Neural-network predictions for real and hypothetical materials.

Formula  Symmetry  Case  Theory  Remark  Result
Zr2Pd on Ge(111)  -  -  ML-r²SCAN with HSE06 band edges  this method failed a lab check  n-SBH 0.46 eV
SeS₂  #143  -  ML-HSE06  -  predicted energy band gap 2.46 eV
rutile-structured ZnF₂ (110)–Pb (001) interface  -  -  ML-r²SCAN+rVV10 with HSE06 band edges  -  n-SBH 0.67 eV
CaPd₄P₃ (101)  #62  -  ML-r2SCAN  -  surface formation energy 0.86 J/m²
glassy Ti₀.₆₈La₀.₂Mg₀.₁₂OxNy (N/(N+O) = 0.31)  -  -  ML-r²SCAN+rVV10  a learned potential made the glass  energy of formation ΔE_f -2.83 eV atom⁻¹
amorphous Ti₀.₉Zr₀.₁O₂/Ge heterojunction  -  -  ML-r²SCAN with hybrid band edges  a learned potential made the glass; this method failed a lab check  CBO (Ti₀.₉Zr₀.₁O₂ relative to Ge) 1.13 eV
InTa₄S₈  #160  -  ML-r2SCAN  -  ΔH_f -1.15 eV atom⁻¹
Cs₂Li₃Sr₂Nb₂O₈F₃  #5  -  ML-r2SCAN  -  ε_∞ (r2SCAN) 3.11
β-In0.5Ga1.5O3/β-Al0.5Ga1.5O3 on β-Ga2O3(001)  -  -  an ML model of a dielectric-dependent hybrid + spin-orbit coupling  this method failed a lab check  conduction band offset (β-Al₀.₅Ga₁.₅O₃ relative to β-In₀.₅Ga₁.₅O₃) 0.71 eV
LaScO₃  #62  O monovacancy  ML-DD-RSH-CAM  further charges may be stable  (+1/0) defect level above the top of the valence band 4.93 eV
ScTlNCl₃  #156  -  ML-r²SCAN and HSE06  -  ε_s 12.0
BeB12H12  Cc  -  ML-r²SCAN+rVV10  -  effective hole mass 9.1 m₀
Fm-3m MgO(100) on P21/c MoO2(100), fit 3  -  -  ML-r²SCAN+rVV10  this method failed a lab check  W_sep 1.11 J/m²
glassy In₂O₃-ZnO-GeO₂ (36.1 mol% In₂O₃ and 24.5 mol% GeO₂, balance ZnO)  -  -  ML-r²SCAN+rVV10  a learned potential made the glass  density ρ 6.14 g/cm³
ZrGa (0001)  #166  -  ML-r2SCAN  -  E_vac − E_F 3.31 eV
ZrGe₂ on top of Ge (110)  -  -  ML-r²SCAN with HSE06 band edges  this method failed a lab check  n-SBH 0.57 eV
NaCdBi₃(CN)₆  #149  -  ML-r2SCAN  -  ΔH_f 0.10 eV atom⁻¹
Ga₃PTe₃  #8  300 K  ML-r²SCAN+rVV10  -  phonon thermal conductivity of the isotopically pure crystal 5.8 W/mK
interface of In₀.₁₂₅Al₀.₃₇₅Ga₀.₅N with AlN on GaN(0001)  -  -  ML-HSE06 + spin-orbit coupling  this method failed a lab check  valence band offset (In₀.₁₂₅Al₀.₃₇₅Ga₀.₅N relative to AlN) 0.40 eV
BaRhGe₄ (112)  #63  -  ML-RPBE  -  surface formation energy 0.45 J/m²
Hf3Si2 on GaN(000-1)  -  -  ML-r²SCAN with HSE06 band edges  this method failed a lab check  n-SBH 0.76 eV
amorphous InTaO₄/4H-SiC heterojunction  -  -  ML-r²SCAN with hybrid band edges  a learned potential made the glass; this method failed a lab check  CBO (InTaO₄ relative to 4H-SiC) -0.61 eV
CoNi₁₅Ge₄  #123  -  ML-r²SCAN, quasi-harmonic to first order  -  mean linear thermal expansion coefficient at 300 K from r2SCAN 11.7 10⁻⁶/K
AgFeO₂  #92  neutral Fe monovacancy, iron chemical potential at its upper limit  ML-r²SCAN+U  -  E_form 6.80 eV